- a-SiO2/a-HfO2 (oxide layer: 75% Be + 25% Rb): ML-r²SCAN (remark: a learned potential made the glass; this method failed a lab check; the HfO2 is largely crystalline) threshold voltage shift ΔVth -0.56 V
- I3 K3 O19 Sb4 (P6_3/m, #176), at T = 300 K: ML-r²SCAN lattice thermal conductivity κ_pure of isotopically pure material 1.9 W/mK